The following values are all machine-learning estimates of the named functional's results, rather than calculations or measurements. Some random noise has been added.

With ML-estimated HSE06, the binding energy (positive if they attract) (between neutral defects) for a La–Ta defect pair (La_{Si}–Ta_{Si}) in Si is 3.66 eV.
For the dopant segregation energy (positive if the dopant prefers the semiconductor interior to every interface site) of Te occupying one Si site at an interface site in the amorphous Ta0.6Si0.4O2.3/silicon(001) stack (remark: an idealized interface; a learned potential made the glass), ML-estimated r2SCAN yields -1.0 eV.
The ML-estimated HSE06 value of the binding energy (positive if they attract) (between neutral defects) for Bi on Ge's site next to Te on Ge's site in diamond-cubic Ge (Fd-3m) is 0.8 eV.
The ML-estimated HSE06 functional places the interstitial-to-cluster binding energy for vanadium at an interstitial site added to a monovacancy with one Ga substituted in its first shell in silicon-I (remark: all defects neutral) at about 2.5 eV.
System: Sb at a site normally held by S next to an added S atom on top of the layer in molybdenum disulfide monolayer; functional: ML-estimated HSE06; neutral-pair binding energy: about 0.4 eV.
With exchange and correlation described by ML-estimated r²SCAN+rVV10, the work of separation (relaxed separated slabs minus the joined interface, per unit area, with the impurity on its preferred side) for platinum(111) on dinickel boride (101) (CuAl2 structure) with 9.4e14 Cl atoms per square centimetre between them (remark: this method has passed no lab check, and failed one on pairs that react) is about 1.01 J/m².
ML-estimated r²SCAN+rVV10 predicts the relaxed interfacial work of separation for silver(001)/ruthenium diboride (110) (ruthenium diboride structure) with an amount of Cl equivalent to 1.12 ML between film and substrate (remark: this method has passed no lab check, and failed one on pairs that react) to be 2.13 J/m².
Modelling fluorine replacing phosphorus complexed with oxygen replacing phosphorus (F_{P}–O_{P}) in 3C-gallium monophosphide with ML-estimated HSE06, one finds that the binding energy E_b for neutral pair from neutral constituents (energy cost of separating the pair) is about 0.7 eV.
For the ($\mathrm{Zn_{Ge}}$–$\mathrm{Mg_{Ge}}$) defect complex in Ge, ML-estimated HSE06 gives the binding energy E$_b$ for neutral defects (energy released on pairing) as about 0.35 eV.
Note on the defect in diamond cubic Si (Fd-3m) made by adding one Cl atom in an interstitial position to a monovacancy with one As substituted in its first shell (remark: all defects neutral): interstitial trapping energy with ML-estimated HSE06 is about 3.9 eV.
In ML-estimated r2SCAN, the segregation energy per atom (most stable interface position minus a position inside the semiconductor) associated with the Al_i defect at the plane of contact between erbium monosilicide (CrB type) and SiGe(001) (remark: an idealized interface) is -2.8 eV.
Within the ML-estimated r2SCAN approximation, the segregation energy for one Hf atom in an interstitial position at the interface that silicon(001) forms with amorphous Y0.6B0.4O1.5 (remark: an idealized interface; a learned potential made the glass) takes the value -1.2 eV.
Result for a vacancy of O next to Mo on Cu's site in Cu2O (Pn-3m), ML-estimated HSE06 level, binding energy (positive if they attract) (between neutral defects): about 0.98 eV.
The value we adopt for the ML-estimated HSE06 binding energy of the complex for neutral defects (> 0 is attractive) of the Ni_i–S_Te pair in zincblende CdTe is about 0.50 eV.
The ML-estimated r²SCAN+rVV10 prediction for the work of separation (relaxed separated slabs minus the joined interface, per unit area, with the impurity on its preferred side) of an overlayer of chromium(110) on niobium monoboride (111) (CrB structure) with 0.80 ML of B at the buried interface (remark: this method has passed no lab check, and failed one on pairs that react) is about 4.5 J/m².
